Predictions of a model fitted to DFT for known or invented materials (not calculations):

NaNpTl$_{3}$GeF$_{13}$ (Fm-3m, #225) by ML-HSE06 => estimated band-gap energy 2.91 eV
Yb$_{7}$Al$_{5}$Ge$_{8}$ (C2/m, #12) by ML-HSE06 => estimated band-gap energy 0.00 eV
Ho(TeO3)Br (Pnma) by ML-HSE06 (remark: 4f levels left out) => estimated band-gap energy 4.95 eV
ordered Al$_{2.5}$Ga$_{2.5}$As$_{3}$Se$_{3}$ (P-1, #2) by ML-HSE06 => estimated band-gap energy 1.93 eV
ZnInSbPo (F-43m, #216) by ML-HSE06 => estimated band-gap energy 0.00 eV
SrVP$_{2}$O$_{7}$ (P2$_{1}$/c, #14) by ML-HSE06 => estimated band-gap energy 4.05 eV
CsBrO$_{3}$ (cesium bromate) (R-3, #148) by ML-HSE06 => estimated band-gap energy 5.90 eV
Mg8BeN6 (P21/m) by ML-HSE06 => estimated band-gap energy 2.45 eV
K$_{6}$ZrSn$_{2}$I$_{10}$Cl$_{4}$ (P2$_{1}$, #4) by ML-HSE06 => estimated band-gap energy 2.53 eV
NdV$_{2}$O$_{6}$(IO$_{3}$) (Pbcm, #57) by ML-HSE06 (remark: 4f levels left out) => estimated band-gap energy 3.95 eV
Ag5SbO (R3) by ML-HSE06 => estimated band-gap energy 0.00 eV
Ga$_{2}$SeS$_{2}$ (Imm2, #44) by ML-HSEsol => estimated band-gap energy 2.48 eV